* tetragonal Ga2 Pt2 Si3 Y1 Zn4 in I4/mmm, #139: ML-DFT-r2SCAN ρ 8.0 g/cm^3
* orthorhombic Ac3 Al1 N2 O3 in Pnma, #62, (102) slab, from the bulk band edges: ML-DFT-r2SCAN E_vac − E_CBM 1.4 eV
* trigonal Ga1 Rh1 Se1 Ti1 in P3m1, #156: ML-DFT-r2SCAN DOS(EF) 0.49 per eV per atom
* As2TeSe2 in Pmn21: ML-r2SCAN shifted to the HSE06 gap with spin–orbit coupling double refraction for 589 nm light 1.4
* triclinic O7 Sb1 Y3 in P1̄, #2: ML-DFT-r2SCAN polaron-renormalized hole effective mass 8 m_e
* gudmundite (FeSbS), H interstitial, defect formation energy minimized over growth conditions: ML-r2SCAN with HSE06 band edges (remark: further charges may be stable) charge-state +1 formation energy (EF at the VB maximum) 0.8 eV
* Ni3Se2S in Cc: ML-r2SCAN+rVV10 and r2SCAN maximum longitudinal piezoelectric voltage coefficient 77 mV m/N
* monoclinic F3 Mn2 O1 in Pm, #6: ML-DFT-r2SCAN ρ 4.3 g/cm^3
* hexagonal Er1 Ir1 Zn1 in P6₃/mmc, #194: ML-DFT-r2SCAN compressional wave velocity 3.8 km s⁻¹
* monoclinic Ge1 Se1 Sr1 Te1 in Cm, #8: ML-DFT-r2SCAN volume per atom 31 Å3/atom
* tetragonal Al3 Bi1 Pd2 in P4̄m2, #115: ML-DFT-r2SCAN Young's modulus (Y) 79 GPa
* RbKS2 in P-62m, at 300 K: ML-r2SCAN+rVV10 median τ of heat-carrying phonons 7 ps